- Li₃GaP₂O₈ in Cm, #8: ML-DFT-r2SCAN electron density of states mass 0.60 m_e
- AlAuAgTl in P4mm, #99: ML-DFT-r2SCAN interband ε2 (2 eV) 20.4